These calculated values have been blurred a little, so none is exact.

The approximate r2SCAN meta-GGA lowest total energy found for defects 4.5 Å apart minus that of the nearest pair in the 0 charge state for a pair made of nitrogen-site arsenic and nitrogen-site phosphorus in hexagonal gallium mononitride is -0.18 eV.
Result for a pair made of oxygen-site fluorine and hafnium-site magnesium in monoclinic hafnium zirconate (Pc, alloy in an ordered configuration), approximate r2SCAN meta-GGA level, lowest total energy found for defects 3.55 Å apart minus that of the nearest pair in the -1 charge state: about 0.41 eV.
In the case of a pair made of oxygen-site nitrogen and tin-site antimony in rutile tin(IV) oxide (P4_2/mnm), the lowest total energy found for defects 4.26 Å apart minus that of the nearest pair in the 0 charge state from approximate r2SCAN meta-GGA is about 0.38 eV.
With exchange and correlation described by approximate r2SCAN meta-GGA, the lowest total energy found for defects 4.34 Å apart minus that of the nearest pair in the +4 charge state for an oxygen divacancy in bixbyite scandium(III) oxide is about 0.0 eV.
The approximate r2SCAN meta-GGA data give the lowest total energy found for defects 5.67 Å apart minus that of the nearest pair in the 0 charge state for a pair made of arsenic-site oxygen and arsenic-site silicon in zinc-blende gallium monoarsenide as -0.03 eV.
The lowest total energy found for defects 3.45 Å apart minus that of the nearest pair in the -2 charge state obtained with approximate r2SCAN meta-GGA for a pair made of germanium-site aluminum and oxygen-site nitrogen in rutile germanium oxide (P4_2/mnm) is about -0.61 eV.
The approximate r2SCAN meta-GGA prediction for the lowest total energy found for defects 4.02 Å apart minus that of the nearest pair in the -3 charge state of a pair made of oxygen-site carbon and hafnium-site yttrium in baddeleyite-type hafnium dioxide is about -0.47 eV.
Q: What is the approximate r2SCAN meta-GGA lowest total energy found for defects 3.56 Å apart minus that of the nearest pair in the 0 charge state for a pair made of oxygen-site nitrogen and aluminum-site silicon in α-aluminium oxide (R-3c)? A: about 0.8 eV.
For a pair made of nitrogen-site oxygen and aluminum-site yttrium in wurtzite aluminium nitride (P6_3mc), the approximate r2SCAN meta-GGA lowest total energy found for defects 3.08 Å apart minus that of the nearest pair in the +1 charge state is 0.8 eV.
